Surrogate-model predictions

Within ML-predicted HSE06 hybrid DFT, the Mn–Li complex (Mn<sub>i</sub>–Li<sub>i</sub>) in c-silicon (remark: shallow levels aren't counted) is found to have a (+/2+) CTL above the VBM of 0.62 eV.
The N–Nb complex (N<sub>i</sub>–Nb<sub>Zr</sub>) in monoclinic zirconium dioxide (P2<sub>1</sub>/c, monoclinic) was studied in estimated HSE06 hybrid DFT (remark: shallow levels aren't counted), where its (-/0) CTL above the VBM equals 3.27 eV.
Within surrogate HSE06 hybrid DFT, F on Te's site next to P on Te's site in zinc-blende CdTe (F-43m) (remark: shallow levels aren't counted) is found to have a (0/2+) CTL above the VBM of 0.01 eV.
Within surrogate HSE06 hybrid DFT, the Te–Si complex (Te<sub>O</sub>–Si<sub>La</sub>) in hexagonal lanthana (P-3m1, trigonal) (remark: shallow levels aren't counted) is found to have a (3+/5+) CTL above the VBM of 1.21 eV.
Al on Hf's site next to interstitial Co in HfO2 (Pca21) was studied in ML-HSE06 hybrid DFT (remark: shallow levels aren't counted), where its (4-/2-) CTL above the VBM equals 6.02 eV.
The H–Be complex (H<sub>i</sub>–Be<sub>Zn</sub>) in zinc blende ZnSe was studied in ML-predicted HSE06 hybrid DFT (remark: shallow levels aren't counted), where its (-/+) CTL above the VBM equals 1.74 eV.
The Ti–Nb complex (Ti<sub>Ga</sub>–Nb<sub>Ga</sub>) in zinc blende gallium arsenide was studied in ML-predicted HSE06 hybrid DFT (remark: shallow levels aren't counted), where its (0/+) CTL above the VBM equals 0.77 eV.
The C–Br complex (C<sub>Si</sub>–Br<sub>Si</sub>) in 3C-silicon carbide (F-43m, cubic) was studied in ML-estimated HSE06 hybrid DFT (remark: shallow levels aren't counted), where its (2+/3+) CTL above the VBM equals 0.56 eV.
Within surrogate HSE06 hybrid DFT, P on Ga's site next to Si on Ga's site in wurtzite GaN (P63mc) (remark: shallow levels aren't counted) is found to have a (+/3+) CTL above the VBM of 2.38 eV.
Zn on Si's site next to a vacancy of Hf in HfSiO4 (I41/amd) was studied in surrogate HSE06 hybrid DFT (remark: shallow levels aren't counted), where its (6-/4-) CTL above the VBM equals 2.95 eV.
Within ML-estimated HSE06 hybrid DFT, Al on Si's site next to Be on Si's site in alpha-quartz SiO2 (P3221) (remark: shallow levels aren't counted) is found to have a (0/+) CTL above the VBM of 0.42 eV.
Within surrogate HSE06 hybrid DFT, the Si–Na complex (Si<sub>Ga</sub>–Na<sub>Ga</sub>) in β-gallium(III) oxide (C2/m, monoclinic) (remark: shallow levels aren't counted) is found to have a (0/+) CTL above the VBM of 0.87 eV.
Within ML-estimated HSE06 hybrid DFT, the Co–vacancy complex (Co<sub>i</sub>–V<sub>Ge</sub>) in diamond-cubic germanium (remark: shallow levels aren't counted) is found to have a (3-/2-) CTL above the VBM of 0.61 eV.
Within estimated HSE06 hybrid DFT, the P–Mg complex (P<sub>Si</sub>–Mg<sub>Ge</sub>) in zinc blende SiGe (chemically ordered alloy) (remark: shallow levels aren't counted) is found to have a (-/+) CTL above the VBM of 0.04 eV.
Within estimated HSE06 hybrid DFT, Cd on Sn's site next to Ti on Sn's site in α-SnO (P4/nmm) (remark: shallow levels aren't counted) is found to have a (2-/0) CTL above the VBM of 0.46 eV.
Within estimated HSE06 hybrid DFT, the F–Sc complex (F<sub>i</sub>–Sc<sub>Y</sub>) in cubic yttria (Ia-3, cubic) (remark: shallow levels aren't counted) is found to have a (2-/-) CTL above the VBM of 5.62 eV.
Within surrogate HSE06 hybrid DFT, the vacancy–Na complex (V<sub>Al</sub>–Na<sub>Al</sub>) in alpha-aluminum oxide (R-3c, rhombohedral) (remark: shallow levels aren't counted) is found to have a (2-/-) CTL above the VBM of 1.94 eV.
Within ML-predicted HSE06 hybrid DFT, the Ni–Li complex (Ni<sub>Ga</sub>–Li<sub>Ga</sub>) in cubic gallium phosphide (remark: shallow levels aren't counted) is found to have a (-/0) CTL above the VBM of 0.26 eV.
The As–Al complex (As<sub>Ga</sub>–Al<sub>Ga</sub>) in zinc blende gallium antimonide (F-43m, cubic) was studied in ML-predicted HSE06 hybrid DFT (remark: shallow levels aren't counted), where its (0/+) CTL above the VBM equals 0.39 eV.
Within estimated HSE06 hybrid DFT, the F–Te complex (F<sub>i</sub>–Te<sub>F</sub>) in calcium fluoride (Fm-3m, cubic) (remark: shallow levels aren't counted) is found to have a (0/2+) CTL above the VBM of 2.96 eV.
Interstitial Be next to interstitial Li in HfZrO4 (Pc) (an ordered alloy) was studied in surrogate HSE06 hybrid DFT (remark: shallow levels aren't counted), where its (3-/2-) CTL above the VBM equals 5.43 eV.
Within ML-estimated HSE06 hybrid DFT, the vacancy–N complex (V<sub>Si</sub>–N<sub>O</sub>) in sinoite (disilicon dinitride oxide) (remark: shallow levels aren't counted) is found to have a (5-/4-) CTL above the VBM of 5.34 eV.
Sc on Ge's site next to Sn on Ge's site in rutile GeO2 (P42/mnm) was studied in ML-estimated HSE06 hybrid DFT (remark: shallow levels aren't counted), where its (-/0) CTL above the VBM equals 0.55 eV.
The Li–Li complex (Li<sub>i</sub>–Li<sub>Si</sub>) in beta-silicon nitride was studied in ML-HSE06 hybrid DFT (remark: shallow levels aren't counted), where its (2-/-) CTL above the VBM equals 1.7 eV.